Task: estimate the ML-DFT-r2SCAN result for VCoPd6 [Amm2].
Answer: spin polarization at the Fermi level -47 %